Formula & Functional & Remark & Tensile modulus [GPa] \\
\hline
amorphous Ti$_{0.7}$Ta$_{0.3}$O$_{2.15}$ & ML-r2SCAN+rVV10 & a learned potential made the glass & 110 \\
amorphous Si$_{0.66}$B$_{0.2}$W$_{0.14}$O$_{2.04}$ & ML-r2SCAN+rVV10 & a learned potential made the glass & 48 \\